Surrogate-model predictions

With surrogate r²SCAN+rVV10, we obtain for cubic ZrIr₃ (111)/cubic YPd₃ (111) a work of separation (WoS) of 4.38 J/m².

Calculations on cubic Rb₂Se (110)/hexagonal Si₃N₄ (10-10) with surrogate r²SCAN+rVV10 yield a work of separation (WoS) of 1.57 J/m².

Calculations on Pca21 ZrO2(100) on C2/c GdNbO4(110) with surrogate r²SCAN+rVV10 yield a work of separation (WoS) of 1.28 J/m².

With surrogate r²SCAN+rVV10, we obtain for tetragonal NbP (101)/orthorhombic Ti₃B₄ (001) a work of separation (WoS) of 3.82 J/m².